Estimates, from a fitted model

For each compound: ML-estimated band gap energy [eV]; ML-estimated thermal conductivity [W/(m K)]; ML-estimated rigidity [gigapascals]
Ag<sub>6</sub>AsBrS<sub>5</sub>, 1.4 0.24 12.3
CsEuAg<sub>2</sub>S<sub>6</sub> [P2<sub>1</sub>/c], 1.2 0.70 13.5
Sr<sub>0.9</sub>Ba<sub>0.1</sub>F<sub>2</sub>, 10.5 4.2 33.3
Rb<sub>2</sub>AgBr<sub>2</sub>I, 3.3 0.35 6.8
Sr<sub>2</sub>Ni<sub>0.78</sub>TeZn<sub>0.22</sub>O<sub>6</sub> [C2/m], 3.9 2.5 51
Mg<sub>0.59</sub>Zn<sub>0.41</sub>Se, 3.5 3.8 20.2
NdBiB<sub>2</sub>O<sub>6</sub>, 3.7 1.7 44.9
Al<sub>0.76</sub>In<sub>0.24</sub>As<sub>0.75</sub>Sb<sub>0.25</sub>, 1.7 6.8 34.8
Fe<sub>2</sub>TiZnO<sub>6</sub>, 1.9 4.7 72
RbPt<sub>2</sub>Cl<sub>5</sub>, 2.1 1.2 7.4
NaBr<sub>0.9</sub>Cl<sub>0.1</sub>, 6.9 1.9 11.8
Lu0.24Er0.76VO4, 3.7 6.3 54
Te<sub>3</sub>W<sub>2</sub>Se<sub>4</sub>Br<sub>8</sub>O<sub>2</sub>, 1.4 0.60 8.5
Sn<sub>0.05</sub>Sr<sub>0.95</sub>Se, 3.5 3.6 28.8
CoC2(ON)2, 3.9 4.3 20.4
Eu<sub>0.2</sub>Ba<sub>0.8</sub>O, 2.3 1.3 37.9
CsPbI<sub>1.9</sub>Br<sub>1.1</sub>, 2.0 0.25 7.0
K<sub>0.4</sub>Li<sub>0.6</sub>B<sub>5.67</sub>, 1.5 38 110
NdSbSe<sub>2</sub>O, 0.9 1.5 27.6
Lu<sub>3</sub>CoO<sub>6</sub>, 2.6 3.6 77
Gd<sub>3</sub>Mo(ClO<sub>2</sub>)<sub>3</sub>, 3.1 1.5 43.3
Ag2Bi2S0.81Te2.19Cl2 [P-1], 0.8 0.28 13.3
La3MoO7, 1.8 1.6 52
Zn<sub>0.64</sub>Cd<sub>2.36</sub>P<sub>2</sub>, 0.8 2.3 26.0